{"formula": "cubic K4 Sn1 Te4", "sg": "P-43m", "case": "(100) slab", "xc": "ML-r2SCAN+rVV10", "E_vac − E_VBM [eV]": 4.4}
{"formula": "tetragonal Gd2 Mo1 O6", "sg": "I41/acd", "case": "(101) slab", "xc": "ML-r²SCAN", "surface energy σ [J/m²]": 0.8}
{"formula": "rhombohedral Ga1 In2 O6 Sc1", "sg": "R-3", "case": "Sn_In center", "xc": "ML-HSE", "remark": "further charges may be stable", "charge-state transition level (0/+1) referenced to the VBM [eV]": 4.1}
{"formula": "orthorhombic Ba3 Ca3 Cd22 Te29", "sg": "Immm", "xc": "ML-r2SCAN+rVV10", "average electron effective mass [m_0]": 0.25}
{"formula": "Nb4O5(101)/rhombohedral MoS2(0001) junction", "xc": "ML-r2SCAN+rVV10", "remark": "this method failed a lab check", "interfacial work of separation [J/m²]": 1.0}
{"formula": "monoclinic La8 Ru3", "sg": "C2/m", "xc": "ML-r²SCAN", "shear elastic modulus [GPa]": 15}
{"formula": "Hf0.58B0.33Si0.09 glass", "xc": "ML-r²SCAN", "remark": "a learned potential made the glass", "formation energy E_f [eV atom⁻¹]": -0.4}
{"formula": "Rb3TaNb2O6F6", "sg": "Pc", "xc": "an ML model of an optimally tuned hybrid with spin-orbit coupling", "predicted VBM–CBM gap [eV]": 5.2}
{"formula": "amorphous H49N30Si10B11 at 2.545 g/cm³", "xc": "ML-r2SCAN+rVV10", "remark": "a learned potential made the glass", "formation energy E_f [eV atom⁻¹]": -0.5}
{"formula": "trigonal In1 O4 Rb2 Sc1", "sg": "P-3m1", "case": "(01-13) slab", "xc": "ML-r²SCAN", "E_vac − E_VBM [eV]": 3.5}
{"formula": "monoclinic Co2 Se3", "sg": "C2/m", "case": "substitutional vanadium impurity at the Co site", "xc": "ML-PBE0", "remark": "further charges may be stable", "charge-state transition level (−1/0) referenced to the VBM [eV]": 0.5}
{"formula": "trigonal La1 Ni2 P2 Zr1", "sg": "P-3m1", "xc": "ML-r²SCAN", "plasma frequency ωp [eV]": 3.3}
{"formula": "monoclinic Ir8 Rh2 V1", "sg": "C2/m", "xc": "ML-r²SCAN", "shear elastic modulus [GPa]": 212}
{"formula": "amorphous Te64Bi36 oxide", "xc": "ML-r2SCAN+rVV10", "remark": "a learned potential made the glass", "Young's modulus [GPa]": 41}
{"formula": "Cu2TiSeO6", "sg": "P6322", "case": "(0001) surface", "xc": "ML-r²SCAN", "work function φ [eV]": 5.3}
{"formula": "Ca2O(SO4)", "sg": "P21/c", "case": "interstitial Li", "xc": "ML-HSE", "remark": "further charges may be stable", "charge-state transition level (0/+1) referenced to the VBM [eV]": 5.3}
{"formula": "trigonal Cd3 S10 Tb4", "sg": "P-3m1", "case": "neutral V_Cd center, Cd-rich", "xc": "ML-r²SCAN", "ΔEf [eV]": 2.7}
{"formula": "monoclinic K9 O6 P2 S6 V1", "sg": "P21", "xc": "ML-r2SCAN+U", "remark": "without LO-TO splitting", "highest Γ-point phonon frequency [1/cm]": 1154}
{"formula": "hexagonal Ba1 F2 Ga1 O3 Pr1", "sg": "P63/m", "case": "V_O center, growth conditions giving the lowest defect formation energy", "xc": "ML-r2SCAN with HSE06 band edges", "remark": "further charges may be stable", "E_form (EF at midgap) [eV]": 1.1}
{"formula": "InP/In0.625Al0.375As on InAs(001)", "xc": "ML-HSE06 with spin–orbit coupling", "remark": "this method failed a lab check", "electron barrier from InP into In0.625Al0.375As [eV]": 0.0}
{"formula": "orthorhombic La2 S5 Ti1", "sg": "Pnma", "case": "temp. 300 K", "xc": "ML-r²SCAN", "lattice contribution to thermal conductivity in the isotopically pure limit [W m-1 K-1]": 1.8}
{"formula": "PdCu3 on AlN(10-10)", "xc": "ML-r²SCAN", "specific interface energy γi [J/m²]": 2.2}
{"formula": "Sr2SmNbO6", "sg": "P21/c", "xc": "ML-r²SCAN", "static k value": 35}
{"formula": "orthorhombic Cd1 Hg1 S2", "sg": "Pmn21", "case": "Li_Hg center, growth conditions giving the lowest defect formation energy", "xc": "ML-r2SCAN+rVV10 with HSE06 band edges", "remark": "further charges may be stable", "E_form (EF at midgap) [eV]": 0.3}
{"formula": "tetragonal Cd3 F10 Tl4", "sg": "I4/mmm", "case": "(114) slab", "xc": "ML-r²SCAN", "surface energy σ [J/m²]": 0.3}
{"formula": "NaSbO3/KTa0.5Nb0.5O3 (substrate: SrTiO3(001))", "xc": "an ML model of a dielectric-dependent hybrid with spin–orbit coupling", "remark": "this method failed a lab check", "electron barrier from NaSbO3 into KTa0.5Nb0.5O3 [eV]": 0.7}
{"formula": "amorphous Ti63Bi22La15 oxide", "xc": "ML-r2SCAN+rVV10", "remark": "a learned potential made the glass", "mass density ρm [g/cm³]": 5.7}
{"formula": "cubic As1 Ga4 P3", "sg": "P-43m", "case": "V_Ga center", "xc": "ML-r2SCAN with HSE06 band edges", "remark": "further charges may be stable", "charge-state transition level (−1/0) referenced to the VBM [eV]": 0.5}
{"formula": "orthorhombic Be4 Cd1 Se1 Te4", "sg": "Imm2", "case": "Li_Cd center", "xc": "ML-r2SCAN+rVV10 with HSE06 band edges", "remark": "further charges may be stable", "charge-state transition level (−1/0) referenced to the VBM [eV]": 0.1}
{"formula": "silicon lanthanum oxynitride glass (Si0.83La0.17O1.059N0.57)", "xc": "ML-r²SCAN", "remark": "a learned potential made the glass", "predicted E_gap (incl. tail states) [eV]": 3.3}
{"formula": "Li2MgSnSe4", "sg": "Pc", "xc": "ML-r²SCAN", "static k value": 7}
{"formula": "monoclinic Cu4 Mg1 O5", "sg": "C2/m", "case": "(100) slab", "xc": "ML-r²SCAN", "E_vac − E_VBM [eV]": 4.9}